# Properties predicted by machine learning for real and hypothetical materials (not simulated directly)

[ML-r²SCAN] Y3CaCSb2 [Immm, #71]: bulk over shear modulus = 1.6
[ML-r²SCAN] SrMgSn [Pnma, #62], T/K = 300: frequency below which heat is carried (50%) = 50 cm-1
[ML-r²SCAN] La3Zr6NbN10 [Cmmm, #65]: interband ε2 (1.5 eV) = 9
[ML-r²SCAN] Cs2Ba2SbP [P4mm, #99]: r2SCAN gap without the coupling = 1.2 eV